Surrogate-model predictions

With ML-predicted HSE06, we obtain for P substituting for Zr adjacent to P on the O sublattice in monoclinic ZrO2 a binding energy associated with P_O(-1) + P_Zr(+1) → P_O–P_Zr(0) of 2.04 eV.
With surrogate HSE06, we obtain for a nearest-neighbor pair of a V_Al vacancy and substitutional silver on the aluminum sublattice in α-Al2O3 a binding energy (positive if they attract) (between neutral defects) of 1.31 eV.
Calculations on Al on C's site next to interstitial H in 4H-SiC with estimated HSE06 yield a binding energy (positive if they attract) (between neutral defects) of 2.7 eV.
Calculations on vanadium at an interstitial site paired with Ca on the Hf site in monoclinic hafnia with estimated HSE06 yield a binding energy (positive if they attract) (Ca_Hf(-2) + vanadium_i(-1) → Ca_Hf–vanadium_i(-3)) of -0.06 eV.
With ML-predicted HSE06, we obtain for substitutional tungsten on the zirconium sublattice next to a hafnium vacancy in Hf0.5Zr0.5O2 in hafnia's polar orthorhombic form, with Hf and Zr in alternate (001) planes an energy gain upon W_Zr(+1) + v_Hf(-4) → W_Zr–v_Hf(-3) of 1.1 eV.
With ML-predicted HSE06, we obtain for O at an As site paired with interstitial Li in zinc-blende AlAs [F-43m] a stabilization energy of the pair in O_As(+1) + Li_i(+1) → O_As–Li_i(+2) of -0.18 eV.
Calculations on a complex of Mo at a Ga site and the O vacancy in beta-Ga2O3 [C2/m] with ML-HSE06 (remark: shallow levels aren't counted) yield a +3/+2 level, VBM-referenced of 2.23 eV.
With estimated HSE06, we obtain for the nearest-neighbour pair of a single P atom replacing Ge and one S atom in place of a host Ge atom in alpha-Ge a fixed-charge binding energy for P_Ge(+1) + S_Ge(0) + 2 e⁻ → P_Ge–S_Ge(-1) of 0.94 eV.